However they are worded, all statements below give machine-learned estimates of the named method's results, not calculations or measurements. Some random noise has been added.

According to surrogate r2SCAN, the dopant segregation energy (best interface site relative to the semiconductor interior, negative if the interface is preferred) for Si on a host lattice site where Sc meets Ge(110) (remark: an idealized interface) equals 0.1 eV.
The value we adopt for the surrogate HSE06 neutral-pair binding energy of a substitutional Sn atom as a nearest neighbour of one Cd atom in place of a host Si atom in silicon is 0.14 eV.
The surrogate r2SCAN+rVV10 prediction for the relaxed work of separation (cost per unit area of detaching the film, with the impurity on the more favourable face) of a layer of Pt(111) on a substrate of corundum-type Al2O3(11-20) with 1/4 ML of Ti sandwiched between them (remark: this method failed a lab check: a work of adhesion's change between two substrates) is 2.06 J/m².
According to surrogate r2SCAN, the interfacial dopant segregation energy for ZrGe on Ge(110) with a substitutional S atom at the interface (remark: an idealized interface) equals -3.0 eV.
Surrogate HSE06 predicts the defect-defect binding energy for a complex of Si substituting for In and an empty In lattice site at nearest-neighbour separation in InGaZnO4 (P2/m) (remark: all defects neutral) to be 2.8 eV.
